Values estimated by a neural network for materials that may not exist (not calculations).

At the ML-HSEsol level, Tb3InSe6 in Pnnm shows an ε∞ of 8.5. At the ML-r2SCAN level, CsScTeSe in R-3m shows a r2SCAN electronic dielectric constant of 6.65. According to ML-r2SCAN, ScGaBr4 in P-42c has a r2SCAN electronic dielectric constant of 4.22. According to ML-HSE06, MgV2O6 in Pm-3 has an ε∞ of 3.40. At the ML-r2SCAN level, RuSbTe in P2_1/c shows an ε∞ of 20.1. At the ML-HSE06 level, Y3OPSe2 in C2/m shows an ε∞ of 6.58. According to ML-HSEsol, MgAl2P3H3Te in Cmc2_1 has an ε∞ of 5.47. At the ML-r2SCAN and HSE06 level, Mg3CoPbO7 in C2/m shows an ε∞ of 4.59. At the ML-HSE06 level, Ca3FeSbO7 in P-1 shows an ε∞ of 3.88. At the ML-r2SCAN level, Ca3Ge2O7 in Cmc2_1 shows an ε∞ of 3.79. According to ML-PBEsol+U, V2MoO6 in Fdd2 has an ε∞ of 8.4. At the ML-HSE06 level, Sr2BiScO6 in R-3 shows an ε∞ of 4.10.